Machine-learning estimates, not calculations

When the Ga_Al–Ni_i center in w-AlN is calculated with ML-predicted HSE, the binding energy Eb (energy released on pairing) for Ga_Al^{×} + Ni_i′ → (Ga_Al-Ni_i)′ is 0.26 eV. We ran surrogate HSE on a vacancy of Sc next to interstitial Be in cubic Sc2O3 [Ia-3] and found that its binding energy Eb (energy released on pairing) for Vac_Sc′′′ + Be_i^{••} → (Vac_Sc-Be_i)′ is 3.6 eV. We ran ML-HSE on interstitial In diffusion in rutile GeO2 (q=+3) and found that its migration barrier is 0.58 eV. When Te on O's site next to interstitial Li in beta-Ga2O3 [C2/m] is calculated with ML-estimated HSE (remark: shallow levels aren't counted), the ε(5+/3+) − Ev is 0.61 eV.